magnesium selenate (MgSeO$_{4}$) (space group C2, #5) by ML-r2SCANh => static dielectric constant 4.78
Mg2 O7 Si2 Sr1 (space group C2/c, #15) by ML-DFT-r2SCAN => static dielectric constant 8.7
silver thiocyanate (AgSCN) (space group P$\bar{4}$2m, #111) by ML-DFT-r2SCAN => static dielectric constant 7.1
scandium pyrogermanate (Sc$_{2}$Ge$_{2}$O$_{7}$) (space group C2/c, #15) by ML-r2SCAN0 => static dielectric constant 10.1